Machine-learning estimates, not calculations

fcc Cu(110) on an orthorhombic Y₄C₅(100) substrate by ML-predicted r²SCAN+rVV10 → work of separation 1.96 J m-2
orthorhombic YGe₃(010) on an orthorhombic ScGe(010) substrate by ML-predicted r²SCAN+rVV10 → work of separation 2.72 J m-2